Estimates, from a fitted model

Each compound, then its ML-estimated bulk modulus [gigapascals]
PS2 = 13.0
CsZnCl3 = 13.7
MnH9C3S2O4 = 16.2
Ti3Si0.1Ge0.9C2 = 185
K0.97Rb0.03ClO3 = 17.4
CaZn3Ti4O12 = 198
YB = 91
Sc4Bi2O9 = 117
Ti3VFe8 = 193
Rb1.56Ni0.61Ti7.39O16 = 138
Mo3Sb5.64Te1.36 = 111
NbVSi4Mo2Au = 196
Ga3I7 = 11.7
Sr2In5Pt2 = 66
Cs0.75Rb0.25MnF4 = 29.6
Ti2TeC = 144
cubic Yb0.96I0.04Zn (No. 221) = 43.5
Ti3Zn8In3Ag5 = 95
TaSe4 = 45.0
Al2CaDy2O7 = 185
Ta5C3 = 286
Ca2P3CO11 = 66
Ti2Ir = 188
CsNi7Ge3 = 88